Output of a DFT surrogate for materials that may not exist (not calculations).

compound, space group, method, result
InIrSe3, R-3, ML-r²SCAN+rVV10, effective hole mass parallel to the ab plane 1.0 m₀
Pd9CuIn2, P2/m, ML-r2SCAN, speed of sound (transverse waves) 1.9 km s⁻¹